Crystal	Symmetry	System	Method	Remark	Result
tetragonal BaPr2ZnO5	I4/mcm, tetragonal	-	ML-r2SCAN	-	formation energy -3.0 eV per atom
orthorhombic AlTiVO4	Imma, orthorhombic	-	ML-r2SCAN and HSE06	-	static dielectric constant 12
bcc Na(100) deposited on cubic BAs(110)	-	-	ML-r2SCAN+rVV10 with HSE06 band edges	this method failed a lab check	electron barrier 1.2 eV
interface between a-Ti0.7Si0.3O1.22N0.52 and GaN	-	-	ML-r2SCAN with hybrid band edges	a learned potential made the glass; this method failed a lab check	electron barrier 0.7 eV
monoclinic Cs2SiSeO6	P2, monoclinic	-	ML-r2SCAN	-	electron effective mass 0.7 electron masses
tetragonal AuSn3P	I4/mcm, tetragonal	(1 0 1) slab	ML-r2SCAN+rVV10	-	work function 4.3 eV
Fm-3m BaF2(111) on Fm-3m CoSi2(111)	-	-	ML-r2SCAN+rVV10	this method failed a lab check	work of separation 0.9 J/m²
K6Ce2U4BN13	P-1	-	ML-r2SCAN	-	electron effective mass 13 electron masses